A fitted model's guesses for real and hypothetical materials.

[ML-r2SCAN with HSE06's shift] GeS₃ glass (remark: a learned potential made the glass; this method failed a lab check): predicted Tauc bandgap E_g = 2.4 eV
[ML-HSE06 + spin-orbit coupling] Ge/SiGe (Ge content 59.375%) heterojunction, pseudomorphic on Si₀.₇₅Ge₀.₂₅(001) (remark: this method failed a lab check): E_v(Ge) - E_v(Si₀.₄₀₆₂₅Ge₀.₅₉₃₇₅) = 0.4 eV
[ML-r2SCAN+rVV10 with HSE06 band edges] Fm-3m CaF2(110) on Cmcm MgTi2O5(001): E_v(CaF₂) - E_v(MgTi₂O₅) = -2.6 eV
[ML-HSE06 + spin-orbit coupling] InGaSb (In content 6.25%)/InP heterojunction, pseudomorphic on Al₀.₃₁₂₅Ga₀.₆₈₇₅Sb(001) (remark: this method failed a lab check): E_v(In₀.₀₆₂₅Ga₀.₉₃₇₅Sb) - E_v(InP) = 0.8 eV
[ML-r2SCAN+rVV10] NaBiGeSe3 (P3m1), neutral Se vacancy, Se-rich: formation energy E_f = 2.1 eV
[ML-r2SCAN] CrCo₂(101̄2) surface (P6₃/mmc): vacuum work function = 4.3 eV
[ML-HSE06 + spin-orbit coupling] Ge/SiGe (Ge content 12.5%) heterojunction, pseudomorphic on Si(110) (remark: this method failed a lab check): E_v(Ge) - E_v(Si₀.₈₇₅Ge₀.₁₂₅) = 1.0 eV
[ML-DD-RSH-CAM with spin-orbit coupling] Cs₅AuI₄ (I4/m): predicted electronic band gap = 5.4 eV